Surrogate-model predictions

We ran estimated HSE06 on the C_O-Y_Ga complex in β-Ga2O3 (remark: shallow levels aren't counted) and found that its (+1/0) level measured from the valence band maximum is 2.71 eV. We ran surrogate HSE06 on a nearest-neighbor pair of a K atom at an interstitial site and the As vacancy in zinc-blende AlAs (F-43m) (remark: shallow levels aren't counted) and found that its 0/-1 thermodynamic level (from VBM) is 2.02 eV. We ran estimated HSE06 on a complex of substitutional Sb on the Si sublattice and Se on the Si site in SiGe, ordered as zinc blende (the real alloy is random) (remark: shallow levels aren't counted) and found that its +2/+1 charge-state transition energy above the VBM is 0.41 eV. When Al on Si's site next to Y on Si's site in 4H-SiC (P63mc) is calculated with ML-HSE06, the binding energy at E_F = mid-gap is -0.44 eV.